| Crystal | Space group | Theory | Reflectance (633 nm) [%] |
|---|---|---|---|
| orthorhombic FeRu$_5$Y$_6$ | Cmmm | ML-r2SCAN | 50.9 |